Machine-learning estimates, not calculations

compound  functional  remark  W_sep [J m-2]
Ru(10-10) [P63/mmc]/SrMoO4(101) [I41/a]  ML-estimated r2SCAN+rVV10  this method failed a lab check: work of separation  0.9
VN(100) [Fm-3m]/PdTe2(0001) [P-3m1]  ML-estimated r2SCAN+rVV10  -  1
W2C(101) [Pbcn]/YPt3(110) [Pm-3m]  ML-estimated r2SCAN+rVV10  -  4.7
YCu5(0001) [P6/mmm]/RuP2(010) [Pnnm]  ML-estimated r2SCAN+rVV10  this method failed a lab check: work of separation  3.2
P63/mmc Tc(0001) on R-3m Sr3V2O8(01-12)  ML-estimated r2SCAN+rVV10  this method failed a lab check: work of separation  1.1
GaAs(100) [F-43m]/WSe2(0001) [P63/mmc]  ML-estimated r2SCAN+rVV10  -  0.3
I-4 Ni3P(100) on Pm-3m ScRh3(100)  ML-estimated r2SCAN+rVV10  -  3.9
MoN(10-10) [P63mc]/TmTl(100) [Pm-3m]  ML-estimated r2SCAN+rVV10  -  3.5